Surrogate-model predictions for materials that may not exist (not first-principles results).

Compound	Space group	Theory	Static dielectric constant
W2FeSc2LaO12	P1, triclinic	ML-r2SCAN+U and HSE06	28.7
SnFeLaSrO6	P2_1, monoclinic	ML-r2SCAN+U and HSE06	23.4